At the ML model of the study of adsorption in HSE06 (starting from r2SCAN+rVV10's structures) level, the (110) surface of Ag2MgGeTe4 (I-4) shows an adsorption energy of O by HSE06 of 1.02 eV.
According to ML-r2SCAN, the (10-1) surface of YHf8Zr3N12 (Pm) has an adsorption energy of S by r2SCAN of -2.17 eV.
At the ML-BEEF-vdW, on RPBE's structures level, a (30-31)-oriented surface of Mg3Se3S (P6_3/m, no. 176) shows an adsorption energy of H by BEEF-vdW of 0.55 eV.
At the ML-r2SCAN level, a (10-10)-oriented surface of intermetallic BaNi2Ga3 (P6/mmm, no. 191) shows an adsorption energy of H by r2SCAN of -0.40 eV.
At the ML-r2SCAN level, a (010)-oriented surface of bismuth nickel oxide (BiNi3O6) (Pc, no. 7) shows an adsorption energy of H by r2SCAN of -2.07 eV.
At the ML-RPBE level, the (100) surface of Ga3Fe8IrO18 (P21/m) shows an adsorption energy of H by RPBE of -0.92 eV.
At the ML-r2SCAN level, a (10-10)-oriented surface of thorium aluminum carbide (ThAl3C3) (P6_3/mmc, no. 194) shows an adsorption energy of CO by r2SCAN of -1.69 eV.
At the ML-RPBE level, a (100)-oriented surface of palladium zinc sulfide (Pd8Zn2S) (Immm, no. 71) shows an adsorption energy of CO by RPBE of -1.46 eV.